Values estimated by a neural network for possibly hypothetical materials:

According to ML-DFT (r2SCAN), the (0001) surface plane of CsAuEr$_2$ (R3m) has a surface energy of 0.1 J/m². According to ML-DFT (r2SCAN), amorphous SiO2/HfO2 with an oxide layer of 75% Lu and 25% Nd (remark: a learned potential made the glass; this method failed a lab check; the HfO2 is largely crystalline) has a threshold shift of -0.33 V. At the ML-DFT (r2SCAN) level, Ta$_6$V$_7$C$_{12}$ (R$\bar{3}$) shows an estimated band gap of 0.0 eV. According to ML-r2SCAN+rVV10, bilayer Pt2CS2 (remark: this method failed a lab check) has a work of separation of 0.38 J/m².